| compound | method | VBO (film relative to the substrate) [eV] |
|---|---|---|
| rhombohedral RbLuO₂(0001) with a tetragonal CdSnP₂(110) overlayer | ML-r2SCAN+rVV10 with HSE06 band edges | -0.39 |
| Fm-3m LiI(100) on P63/mmc MoSe2(0001) | ML-r2SCAN+rVV10 with HSE06 band edges | -0.87 |
| tetragonal CuInS₂(101) with a rhombohedral B₆P(011̄2) overlayer | ML-r2SCAN+rVV10 with HSE06 band edges | -0.84 |
| trigonal CaZn₂P₂(0001) with a cubic Rb₂O(111) overlayer | ML-r2SCAN+rVV10 with HSE06 band edges | 0.43 |
| cubic BaO(100) with a cubic InP(110) overlayer | ML-r2SCAN+rVV10 with HSE06 band edges | 1.01 |
| SiO₂(001) [P4₁2₁2] with a cubic AgBr(111) overlayer | ML-r2SCAN+rVV10 with HSE06 band edges | 2.77 |
| F-43m GaP(110) on Cmcm Ca3VN3(100) | ML-r2SCAN+rVV10 with HSE06 band edges | -0.65 |
| cubic ZnS(110) with a cubic Cs₂PbCl₆(110) overlayer | ML-r2SCAN+rVV10 with HSE06 band edges | -1.76 |